Surrogate-model predictions

Formula  Theory  Remark  Interfacial work of separation [J/m^2]
Ce(111) on CoSi(110)  ML-estimated r²SCAN+rVV10  this method has passed no lab check, and failed one on pairs that react  3.2